Estimated by a model fitted to DFT

Crystal  Symmetry  Case  Method  Remark  Result
monoclinic ZrO2  P21/c  Hf on Zr's site next to interstitial N  estimated HSE06  shallow levels aren't counted  transition level above valence band (+1/-1) 2.54 eV
β-Si3N4  P63/m  Sn on Si's site next to interstitial Mn  estimated HSE06  -  binding energy (positive if they attract) (Sn_Si(0) + Mn_i(0) → Sn_Si–Mn_i(0)) 0.59 eV
4H-silicon carbide  P63mc, hexagonal  Pd–Li defect pair (Pd(Si)–Li(i))  ML-predicted HSE06  -  binding energy (positive if they attract) (Pd_Si(-2) + Li_i(+1) → Pd_Si–Li_i(-1)) 1.68 eV
α-quartz SiO2  P3221  C on O's site next to Se on O's site  ML-estimated HSE06  shallow levels aren't counted  transition level above valence band (0/-1) 5.16 eV
h-BN  P6$_{3}$/mmc, No. 194  silicon-for-nitrogen substitution complexed with a zinc-for-boron substitution  surrogate HSE06  -  binding energy (positive if they attract) (between neutral defects) 2.98 eV
α-alumina  -  Sc–Na defect pair (Sc(Al)–Na(i))  ML-predicted HSE06  -  binding energy (positive if they attract) (Sc_Al(+1) + Na_i(+1) → Sc_Al–Na_i(+2)) -0.08 eV
rutile GeO2  P42/mnm  In on Ge's site next to interstitial Cl  ML-estimated HSE06  shallow levels aren't counted  transition level above valence band (+1/0) 0.57 eV
monoclinic HfO2  P21/c  Ag on Hf's site next to In on Hf's site  estimated HSE06  shallow levels aren't counted  transition level above valence band (-2/-3) 2.11 eV
2H-aluminum nitride  -  Cl–Al defect pair (Cl(N)–Al(i))  estimated HSE06  shallow levels aren't counted  transition level above valence band (+1/0) 5.17 eV
zircon-type ZrSiO4  -  W–Zn defect pair (W(Si)–Zn(Si))  ML-estimated HSE06  -  binding energy (positive if they attract) (between neutral defects) 6.26 eV
Cu2O  Pn-3m  As on O's site next to interstitial Co  estimated HSE06  -  binding energy (positive if they attract) (Fermi level at mid-gap) 0.96 eV
zinc-blende indium phosphide  -  Mn–Zr defect pair (Mn(In)–Zr(In))  surrogate HSE06  shallow levels aren't counted  transition level below conduction band (+1/0) 1.1 eV